a GaAs/Ge₀.₈₇₅Si₀.₁₂₅ heterostructure, strained to Si (001) was studied in ML-HSE06 with spin–orbit coupling (remark: this method failed a lab check), where its band offset CBM(Si₀.₁₂₅Ge₀.₈₇₅) − CBM(GaAs) equals -0.04 eV.